Approximate values from a learned model for known or invented materials (not simulated directly).

amorphous Si93P7 oxide was studied in ML-r²SCAN+rVV10 (remark: a learned potential made the glass), where its tensile modulus equals 65 GPa.
Within ML-r²SCAN+rVV10, the (001) face of monoclinic BiLa$_{6}$Sb$_{3}$As$_{2}$ (space group C2/m) is found to have a surface energy per unit area of 1.12 J/m^2.
orthorhombic SnGa$_{3}$In$_{2}$Gd$_{6}$ (space group Amm2) was studied in ML-r²SCAN, where its G equals 36.7 GPa.
K0.5Na0.5TaO3/La0.5Y0.5Sc0.5In0.5O3 on PbZr0.75Sn0.25O3(001) was studied in an ML model of a dielectric-dependent hybrid + spin-orbit coupling (remark: this method failed a lab check), where its VBO (K$_{0.5}$Na$_{0.5}$TaO$_{3}$ relative to La$_{0.5}$Y$_{0.5}$Sc$_{0.5}$In$_{0.5}$O$_{3}$) equals 0.18 eV.
triclinic Mo$_{3}$Gd$_{2}$NO$_{14}$ (space group P$\bar{1}$) was studied in ML-HSE, where its estimated bandgap energy equals 3.17 eV.
The (301) surface of Fe4Ni5 (space group I4/mmm) was studied in ML-r²SCAN, where its E$_{vac}$ − E$_{F}$ equals 4.92 eV.
amorphous As$_{13}$S$_{66}$Se$_{21}$ was studied in an ML model of a learned potential, where its ρ$_{mass}$ equals 2.73 g/cm^3.
Within ML-r²SCAN, quasi-harmonic to first order, V7Mo2 (space group C2/m) is found to have a r²SCAN orientation-averaged coefficient of linear thermal expansion at 300 K of 7.2 10⁻⁶/K.
Within ML-r²SCAN, orthorhombic Cu$_{2}$K$_{4}$Te$_{2}$S (space group Pbcn) is found to have a r2SCAN-BTE orientationally averaged lattice thermal conductivity at 300 K in the isotopically pure limit of 0.65 W/(m K).
A neutral C vacancy in Zr4InC2S (space group P-6m2) (C-rich) was studied in ML-r²SCAN+rVV10, where its defect formation enthalpy ΔH$_{f}$ equals 3.39 eV.
orthorhombic HfCs$_{2}$Se$_{3}$ (space group Cmce) was studied in ML-HSE, where its electronic contribution to the dielectric constant equals 3.97.
rhombohedral Rb$_{2}$SnO$_{6}$H$_{6}$ (space group R$\bar{3}$) was studied in ML-HSE, where its electronic contribution to the dielectric constant equals 2.52.
N$_{\mathrm{Se}}$ in tetragonal CdAg$_{2}$GeSe$_{4}$ (space group I$\bar{4}$2m) was studied in ML-HSE (remark: further charges may be stable), where its trap level E$_{t}$ − E$_{v}$ (0/-) equals 0.27 eV.
a-SiO$_{2}$/a-HfO$_{2}$ (oxide layer: 75% Po + 25% Hg) was studied in ML-r²SCAN (remark: a learned potential made the glass; this method failed a lab check; the HfO2 is largely crystalline), where its ΔV$_{T}$ equals -0.822 V.
Within ML-r²SCAN with HSE06 band edges, an ErGa$_{2}$ contact to AlGaAs$_{2}$(001) (remark: this method failed a lab check; 4f levels left out) is found to have a φ$_{Bn}$ of 0.70 eV.
La3As5Tc8O40 (space group P1) was studied in ML-r²SCANh, where its heat of formation equals -1.77 eV/atom.